formula & functional & remark & n-type SBH [eV] \\
\hline
P6$_{3}$/mmc PdTe(10$\bar{1}$0)/P$\bar{4}$m2 InGaP$_{2}$(100) [zincblende (110)] interface & ML-r2SCAN+rVV10 with HSE06 band edges & this method failed a lab check & 1.04 \\
P6$_{3}$/mmc C(0001)/P$\bar{1}$ CaGe$_{2}$O$_{5}$(100) interface & ML-r2SCAN+rVV10 with HSE06 band edges & this method failed a lab check & 0.71 \\
P4$_{2}$/mnm TaO$_{2}$(110)/R$\bar{3}$m KLuS$_{2}$(10$\bar{1}$1) interface & ML-r2SCAN+rVV10 with HSE06 band edges & this method failed a lab check & 0.97 \\
Fm$\bar{3}$m LaH$_{2}$(110)/R$\bar{3}$m CuInO$_{2}$(01$\bar{1}$2) interface & ML-r2SCAN+rVV10 with HSE06 band edges & this method failed a lab check & -0.05 \\
Pm$\bar{3}$m TiRe(110)/F$\bar{4}$3m BP(110) interface & ML-r2SCAN+rVV10 with HSE06 band edges & this method failed a lab check & 1.08 \\
P6$_{3}$/mmc Tl(10$\bar{1}$0)/R$\bar{3}$m Sr$_{3}$V$_{2}$O$_{8}$(0001) interface, lattice match 2 & ML-r2SCAN+rVV10 with HSE06 band edges & this method failed a lab check & 1.85 \\
P2$_{1}$/m HfTe$_{3}$(001)/R$\bar{3}$m YOF(0001) interface & ML-r2SCAN+rVV10 with HSE06 band edges & this method failed a lab check & 4.33 \\
P63/mmc Hf(10-10) on C2/c CaGa4O7(110) & ML-r2SCAN+rVV10 with HSE06 band edges & this method failed a lab check & 0.16 \\
P6$_{3}$/mmc Mg(10$\bar{1}$0)/Pn$\bar{3}$m Cu$_{2}$O(110) interface & ML-r2SCAN+rVV10 with HSE06 band edges & this method failed a lab check & 0.50 \\
I4$_{1}$/amd YSi$_{2}$(001)/C2/c Ta$_{2}$O$_{5}$(100) interface & ML-r2SCAN+rVV10 with HSE06 band edges & this method failed a lab check & 0.43 \\
Fm$\bar{3}$m Ni(111)/R$\bar{3}$m Sb$_{2}$Te$_{2}$Se(0001) interface & ML-r2SCAN+rVV10 with HSE06 band edges & this method failed a lab check & -0.27 \\
Pnnm CuSe2(010) on I41/amd TiO2(112) & ML-r2SCAN+rVV10 with HSE06 band edges & this method failed a lab check & 0.59 \\